Q: What does ML-HSE06 give for Mg7CoV8O16 [P-1]?
A: The average volume per atom is 9.60 A^3/atom.

Q: What does ML-r2SCAN give for Ca₂Pd₂Cu [Fdd2]?
A: The average volume per atom is 20.5 A^3/atom.

Task: estimate the ML-r²SCAN+rVV10 result for CsK₃Cu₂N₂ [P-1].
Answer: average volume per atom 23.6 A^3/atom

Task: estimate the ML-r2SCAN result for Hf₂La₆N₈O [I4/mmm].
Answer: average volume per atom 16.6 A^3/atom

Task: estimate the ML-r2SCAN result for KBeH₃ [C2/c].
Answer: average volume per atom 12.7 A^3/atom

Task: estimate the ML-r2SCAN result for Mn₄Pd₃Hf₂ [P-3m1].
Answer: average volume per atom 16.1 A^3/atom

Task: estimate the ML-r2SCAN result for CoVTcRe [F-43m].
Answer: average volume per atom 13.2 A^3/atom

Q: What does ML-PBEsol give for Nb₂₈ReN₂₉ [Pmma]?
A: The average volume per atom is 10.6 A^3/atom.

Q: What does ML-r²SCAN+rVV10 give for K₂Sb₂VSe₆ [C2/m]?
A: The average volume per atom is 28.6 A^3/atom.

Q: What does ML-HSE06 give for Bi8Au3RuNb4O27F [P1]?
A: The average volume per atom is 14.3 A^3/atom.

Q: What does ML-r2SCAN give for CaCu₂Al₅ [I4/mmm]?
A: The average volume per atom is 16.5 A^3/atom.

Q: What does ML-r2SCAN give for Ce16InAg8Ir6Pd [R-3m]?
A: The average volume per atom is 25.3 A^3/atom.

Task: estimate the ML-vdW-DF3-opt2 result for Ba₂Au [I4/mmm].
Answer: average volume per atom 41.0 A^3/atom

Q: What does ML-r2SCAN give for LaSc(PO₄)₂ [P-3]?
A: The average volume per atom is 13.0 A^3/atom.

Task: estimate the ML-r2SCAN result for SrPdAu₂ [R-3m].
Answer: average volume per atom 21.4 A^3/atom

Task: estimate the ML-r²SCAN+rVV10 result for Ta₁₁NbTe₂Se₂₀ [P-1].
Answer: average volume per atom 22.5 A^3/atom